Estimates, from a fitted model

Columns: ML-estimated band gap [eV]; ML-estimated static relative permittivity; ML-estimated incompressibility [gigapascals]; ML-estimated Debye temperature Θ_D [K]; ML-estimated thermal conductivity [W/(m K)]
Al₀.₇₃Ga₀.₂₇Sb₀.₄₄As₀.₅₆, 1.48, 12.2, 66, 330, 9
GeRb4S4, 3.17, 7.2, 18.5, 170, 0.73
Sc₀.₉₈Ga₀.₀₂NbO₄, 4.78, 23.8, 190, 550, 3.7
Cu₀.₉₆Ag₀.₀₄PS₃, 2.14, 8.4, 28.5, 250, 1.5
Cu₀.₄₃₂Hg₀.₀₁₈Ag₀.₅InSe₂, 0.99, 11.5, 50, 190, 1.5
AlCu₂Br₇, 2.51, 4.93, 11.2, 130, 0.9
CdNiTe2, 0.32, 20.3, 45.5, 170, 3.9
Ag₃SBr₀.₀₆I₀.₉₄, 0.98, 15.7, 44.0, 140, 0.24
F₂, 6.13, 2.82, 4.01, 160, 2.3
HAl(SO₃)₂, 6.97, 5.6, 33.2, 430, 3.3
Li0.96K0.04Cl, 9.04, 11.1, 32.8, 400, 2.9
ReTbOF₉, 3.54, 4.95, 19.3, 200, 1.0
YZn₃HC₂, 1.48, 20.6, 104, 450, 3.7
MgO₀.₉₄S₀.₀₆, 7.06, 10.4, 153, 890, 19
Ta₃Bi₆S₁₀I, 0.78, 48.2, 42.1, 170, 0.67
Cs₂NaVBr₆, 2.18, 6.8, 16.3, 140, 0.61
Sr₀.₄Ca₀.₆O, 6.32, 13.3, 102, 530, 9
Bi₄S₄BrCl₃, 1.85, 44.3, 30.4, 160, 0.78
AlInO3, 4.30, 11.4, 210, 610, 14
Cu₀.₆₇₅Ga₀.₅₄₈₃As₀.₀₉₆₈Ge₀.₃₄₅S₂, 2.17, 9.8, 58, 320, 1.7
KSr₀.₀₈Zn₁.₉₂BCl₂O₃, 6.36, 4.84, 27.9, 250, 2.3
As₁.₈Ta₀.₂O₃, 3.33, 11.6, 25.3, 270, 1.9
Si₂.₃Ge₀.₇N₄, 4.90, 8.7, 221, 860, 27
Cs₂Zr₀.₈₅Ta₀.₁₅Br₆, 2.48, 7.9, 11.1, 120, 0.42